# Machine-learning estimates for materials that may not exist (not calculations)

[an ML model of a dielectric-dependent hybrid + SOC] KNbO3/Sr0.5Ca0.5ZrO3, coherently strained to (001)-oriented LaScO3 (remark: this method failed a lab check): valence band offset (KNbO3 relative to Sr0.5Ca0.5ZrO3) = 0.68 eV
[an ML model of a dielectric-dependent hybrid + SOC] Ba0.5Pb0.5Sn0.5Ti0.5O3/LaSc0.75Y0.25O3, coherently strained to (001)-oriented NdGaO3 (remark: this method failed a lab check): valence band offset (Ba0.5Pb0.5Sn0.5Ti0.5O3 relative to LaSc0.75Y0.25O3) = 0.35 eV
[an ML model of a dielectric-dependent hybrid + SOC] β-Al0.25In0.25Ga1.5O3/β-Al0.75Ga1.25O3, coherently strained to (010)-oriented β-Al1.5Ga0.5O3 (remark: this method failed a lab check): valence band offset (β-Al0.25In0.25Ga1.5O3 relative to β-Al0.75Ga1.25O3) = 0.07 eV
[an ML model of a dielectric-dependent hybrid + SOC] SrSn0.5Ti0.5O3/YInO3, coherently strained to (001)-oriented YInO3 (remark: this method failed a lab check): valence band offset (SrSn0.5Ti0.5O3 relative to YInO3) = -0.41 eV
[an ML model of a dielectric-dependent hybrid + SOC] β-Al0.75In0.25GaO3/β-AlGaO3, coherently strained to (001)-oriented β-Al0.5Ga1.5O3 (remark: this method failed a lab check): valence band offset (β-Al0.75In0.25GaO3 relative to β-AlGaO3) = 0.11 eV
[an ML model of a dielectric-dependent hybrid + SOC] β-Al0.25In0.5Ga1.25O3/β-Al0.5In0.5GaO3 on β-Al0.5Ga1.5O3(010) (remark: this method failed a lab check): valence band offset (β-Al0.25In0.5Ga1.25O3 relative to β-Al0.5In0.5GaO3) = -0.07 eV
[an ML model of a dielectric-dependent hybrid + SOC] β-AlIn0.5Ga0.5O3/β-Al0.75Ga1.25O3, coherently strained to (010)-oriented β-In0.5Ga1.5O3 (remark: this method failed a lab check): valence band offset (β-AlIn0.5Ga0.5O3 relative to β-Al0.75Ga1.25O3) = -0.13 eV
[an ML model of a dielectric-dependent hybrid + SOC] SrHf0.5Ti0.5O3/Sr0.5Pb0.5TiO3, coherently strained to (001)-oriented KTaO3 (remark: this method failed a lab check): valence band offset (SrHf0.5Ti0.5O3 relative to Sr0.5Pb0.5TiO3) = -1.20 eV
[an ML model of a dielectric-dependent hybrid + SOC] BiInO3/Ba0.5Sr0.5Hf0.25Ti0.75O3, coherently strained to (001)-oriented NdScO3 (remark: this method failed a lab check): valence band offset (BiInO3 relative to Ba0.5Sr0.5Hf0.25Ti0.75O3) = 0.67 eV
[an ML model of a dielectric-dependent hybrid + SOC] K0.5Na0.5NbO3/BiAl0.25Sc0.75O3, coherently strained to (001)-oriented KNbO3 (remark: this method failed a lab check): valence band offset (K0.5Na0.5NbO3 relative to BiAl0.25Sc0.75O3) = -0.70 eV
[an ML model of a dielectric-dependent hybrid + SOC] AgNbO3/AgTa0.25Nb0.75O3 on SrTiO3(001) (remark: this method failed a lab check): valence band offset (AgNbO3 relative to AgTa0.25Nb0.75O3) = 0.09 eV
[an ML model of a dielectric-dependent hybrid + SOC] Sr0.5Ca0.5Zr0.75Ti0.25O3/Ba0.5Sr0.5TiO3, coherently strained to (001)-oriented Ba0.5Sr0.5TiO3 (remark: this method failed a lab check): valence band offset (Sr0.5Ca0.5Zr0.75Ti0.25O3 relative to Ba0.5Sr0.5TiO3) = -0.70 eV
[an ML model of a dielectric-dependent hybrid + SOC] BaZr0.25Ge0.75O3/K0.5Ag0.5TaO3, coherently strained to (001)-oriented YAlO3 (remark: this method failed a lab check): valence band offset (BaZr0.25Ge0.75O3 relative to K0.5Ag0.5TaO3) = -0.40 eV
[an ML model of a dielectric-dependent hybrid + SOC] Sr0.5Pb0.5SnO3/KSbO3, coherently strained to (001)-oriented SrTiO3 (remark: this method failed a lab check): valence band offset (Sr0.5Pb0.5SnO3 relative to KSbO3) = 1.08 eV
[an ML model of a dielectric-dependent hybrid + SOC] BiAl0.75Sc0.25O3/Sr0.5Ca0.5Hf0.25Sn0.75O3 on SrTiO3(001) (remark: this method failed a lab check): valence band offset (BiAl0.75Sc0.25O3 relative to Sr0.5Ca0.5Hf0.25Sn0.75O3) = 1.44 eV
[an ML model of a dielectric-dependent hybrid + SOC] β-AlIn0.25Ga0.75O3/β-Al0.75In0.5Ga0.75O3, coherently strained to (010)-oriented β-Al1.5Ga0.5O3 (remark: this method failed a lab check): valence band offset (β-AlIn0.25Ga0.75O3 relative to β-Al0.75In0.5Ga0.75O3) = -0.17 eV
[an ML model of a dielectric-dependent hybrid + SOC] KNbO3/SrHf0.25Ti0.75O3 on SrTiO3(001) (remark: this method failed a lab check): valence band offset (KNbO3 relative to SrHf0.25Ti0.75O3) = -0.03 eV
[an ML model of a dielectric-dependent hybrid + SOC] β-Al0.75In0.5Ga0.75O3/β-Al0.5Ga1.5O3 on β-Al0.25In0.25Ga1.5O3(001) (remark: this method failed a lab check): valence band offset (β-Al0.75In0.5Ga0.75O3 relative to β-Al0.5Ga1.5O3) = 0.03 eV
[an ML model of a dielectric-dependent hybrid + SOC] PbHf0.5Ge0.5O3/Ba0.5Sr0.5TiO3, coherently strained to (001)-oriented Sr0.5Pb0.5TiO3 (remark: this method failed a lab check): valence band offset (PbHf0.5Ge0.5O3 relative to Ba0.5Sr0.5TiO3) = 0.50 eV
[an ML model of a dielectric-dependent hybrid + SOC] BaHf0.5Sn0.5O3/KTaO3, coherently strained to (001)-oriented KTaO3 (remark: this method failed a lab check): valence band offset (BaHf0.5Sn0.5O3 relative to KTaO3) = -0.18 eV
[an ML model of a dielectric-dependent hybrid + SOC] β-Al1.25In0.25Ga0.5O3/β-Al1.5In0.5O3 on β-Al1.5Ga0.5O3(−201) (remark: this method failed a lab check): valence band offset (β-Al1.25In0.25Ga0.5O3 relative to β-Al1.5In0.5O3) = -0.10 eV
[an ML model of a dielectric-dependent hybrid + SOC] LaSc0.25In0.75O3/La0.5Y0.5InO3, coherently strained to (001)-oriented La0.5Bi0.5LuO3 (remark: this method failed a lab check): valence band offset (LaSc0.25In0.75O3 relative to La0.5Y0.5InO3) = 0.03 eV
[an ML model of a dielectric-dependent hybrid + SOC] β-Al0.5In0.5GaO3/β-Al0.25In0.25Ga1.5O3, coherently strained to (001)-oriented β-Ga2O3 (remark: this method failed a lab check): valence band offset (β-Al0.5In0.5GaO3 relative to β-Al0.25In0.25Ga1.5O3) = 0.20 eV
[an ML model of a dielectric-dependent hybrid + SOC] PbTiO3/AgNbO3 on LaAl0.5Sc0.5O3(001) (remark: this method failed a lab check): valence band offset (PbTiO3 relative to AgNbO3) = 0.27 eV
[an ML model of a dielectric-dependent hybrid + SOC] NaTaO3/PbSnO3, coherently strained to (001)-oriented BaTiO3 (remark: this method failed a lab check): valence band offset (NaTaO3 relative to PbSnO3) = -0.59 eV
[an ML model of a dielectric-dependent hybrid + SOC] K0.5Na0.5Nb0.5Sb0.5O3/PbZr0.25Sn0.75O3, coherently strained to (001)-oriented CaHf0.75Ge0.25O3 (remark: this method failed a lab check): valence band offset (K0.5Na0.5Nb0.5Sb0.5O3 relative to PbZr0.25Sn0.75O3) = -1.15 eV
[an ML model of a dielectric-dependent hybrid + SOC] KNbO3/PbTiO3, coherently strained to (001)-oriented Ba0.5Ca0.5HfO3 (remark: this method failed a lab check): valence band offset (KNbO3 relative to PbTiO3) = -0.71 eV
[an ML model of a dielectric-dependent hybrid + SOC] β-Ga2O3/β-Al0.5In0.5GaO3, coherently strained to (−201)-oriented β-Sc1.25In0.5Ga0.25O3 (remark: this method failed a lab check): valence band offset (β-Ga2O3 relative to β-Al0.5In0.5GaO3) = -0.31 eV
[an ML model of a dielectric-dependent hybrid + SOC] BaZrO3/KNbO3, coherently strained to (001)-oriented SrTiO3 (remark: this method failed a lab check): valence band offset (BaZrO3 relative to KNbO3) = -0.13 eV
[an ML model of a dielectric-dependent hybrid + SOC] β-In0.5Ga1.5O3/β-Al0.5Ga1.5O3, coherently strained to (010)-oriented β-Al0.25In0.5Ga1.25O3 (remark: this method failed a lab check): valence band offset (β-In0.5Ga1.5O3 relative to β-Al0.5Ga1.5O3) = -0.10 eV
[an ML model of a dielectric-dependent hybrid + SOC] β-Ga2O3/β-AlGaO3, coherently strained to (001)-oriented β-Al0.5Ga1.5O3 (remark: this method failed a lab check): valence band offset (β-Ga2O3 relative to β-AlGaO3) = 0.11 eV
[an ML model of a dielectric-dependent hybrid + SOC] PbHf0.25Ti0.75O3/SrSnO3 on SrTiO3(001) (remark: this method failed a lab check): valence band offset (PbHf0.25Ti0.75O3 relative to SrSnO3) = 1.82 eV